* Ba3Se2S in C2, neutral Ba-site vacancy (V_Ba), Ba-rich limit: ML-r2SCAN+rVV10 E_form 7.28 eV
* CdHf on amorphous HfSiO4: ML-DFT-r2SCAN (remark: a learned potential made the glass; this method failed a lab check) effective workfunction Φ_eff 3.87 eV
* GaAl2BO6 (310) surface in Pna21: ML-DFT-r2SCAN γ_surf 1.60 J/m2
* Ba4RhSbO8 in Cmmm, O-site vacancy (V_O): ML-DD-RSH-CAM (remark: further charges may be stable) transition level ε(0/+) measured from the VBM 2.12 eV
* amorphous Ga14Sb18Se68: ML-r2SCAN+D3 (remark: a learned potential made the glass) formation energy -0.25 eV/atom
* In0.375Ga0.625As/AlAs on GaAs(001): ML-HSE06 with spin–orbit coupling (remark: this method failed a lab check) valence band lineup (In0.375Ga0.625As measured from AlAs) 0.72 eV
* crystalline Cr3Ir on amorphous ZrO2 with 4.5 O/nm² between them: ML-DFT-r2SCAN (remark: a learned potential made the glass; this method failed a lab check) effective workfunction Φ_eff 4.51 eV
* monolayer ZrS3 on Td-MoTe2: ML-r2SCAN+rVV10 work of adhesion W_adh for rigid separation 0.29 J/m2
* ZnFeSn(PO4)3 in R-3: ML-r2SCAN+U (remark: without LO-TO splitting) top zone-centre optical mode 1210 cm^-1
* SiO2 covered by MgTa: ML-DFT-r2SCAN (remark: a learned potential made the glass; this method failed a lab check) effective workfunction Φ_eff 3.36 eV
* YBiS3 in P21/m: ML-r2SCAN and r2SCAN+rVV10 static εr 22.7
* SrMg(TeO3)2 in Pnma: ML-DFT-r2SCAN conduction-band effective mass 1.73 m_e